Machine-learning estimates (not first-principles results).

[ML-r2SCAN+rVV10] C14H16CdCl4Ta2 (P21/c, #14): mean electron effective mass = 10 m_e
[ML-r2SCAN on a learned potential's paths] LaAg2Au2 (P2/m, #10), La vacancy diffusion, path: the easiest: migration barrier = 1.7 eV
[ML-r2SCAN with HSE06 band edges] CrB on H-terminated diamond(001) (remark: this method failed a lab check): electron barrier = 4.9 eV
[ML-r2SCAN] V2As (Cmc21), (131) surface: adsorption energy of O by r2SCAN = -2.6 eV
[ML-r2SCAN+rVV10] amorphous Ti60Si40 oxide (remark: a learned potential made the glass): Young's modulus = 82 GPa
[ML-HSE06] NiV7O12 (P1, #1): electronic permittivity = 7.8
[ML-r2SCAN] amorphous Si35B31Al30Zn4 oxide (remark: a learned potential made the glass): static dielectric constant = 4.9
[ML-HSE06] HfSbAt3Br4 (C2/c, #15): estimated band gap = 2.4 eV
[ML-r2SCAN+rVV10 with HSE06 band edges] scandium trialuminide (111)/boron nitride (110) (zinc blende structure): electron barrier = 2.7 eV
[ML-r2SCAN] CaTi(ScO3)2 (R-3, #148), at 300 K: isotopically pure lattice thermal conductivity = 7 W/(m K)
[ML-r2SCAN+rVV10] amorphous Si55B20Ni19La6 oxide (remark: a learned potential made the glass): density = 2.8 g/cm³
[an ML model of a learned potential] amorphous Sc61Ge35Ti4 oxide: density = 3.9 g/cm³